Neural-network predictions (not first-principles results):

Sc₃₆Ta₄Ti₉Ga₃Pt₁₂ (space group P4/mmm, no. 123) by ML-r2SCAN => elastic modulus c11 160 GPa
Ti4GaMn (space group C2/m) by ML-r2SCAN => imaginary part of the dielectric constant due to interband transitions at 3 eV 21
Hf₂AsSe₂ (space group Immm, no. 71) by ML-r²SCAN+rVV10 => CIE 1976 lightness 66
Sc2Pd3Rh (space group R-3m) by ML-r2SCAN => minimum plasma frequency 3.7 eV
CaPdCd₂ (space group Pnma, no. 62) by ML-r2SCAN => fraction of daylight transmitted by a 10-nm-thick film 37 %
In4BiTe3Au3Se6 (space group Pmc21) by ML-r²SCAN+rVV10 => ν 0.33
HfSb₂H (space group R3m, no. 160) by ML-optB86b-vdW => volume per atom 20 Å^3/atom
C4H5YN2O7S (space group P21/c) by ML-r²SCAN+rVV10 shifted to the HSE06 gap => predicted absorption onset relative to the band gap 0.06 eV
LuWO₄Br (space group P1̄, no. 2) by ML-r2SCAN => E(VB) − E(VB−1) 0.48 eV
CaCdGe₂N₄ (space group Pna2₁, no. 33) by ML-r²SCAN shifted to the HSE06 gap => photon energy hν at the 1 per micron onset of direct absorption 3.1 eV
Ba3CoNb2O9 (space group P-3m1), neutral O vacancy by ML-r2SCAN => total magnetic moment change ΔM upon vacancy formation 0.01 μ_B
GeSnMoO₆ (space group P4₂nm, no. 102) by ML-r²SCAN+U shifted to the HSE06 gap => refractive index perpendicular to the c axis at 589 nm 2.3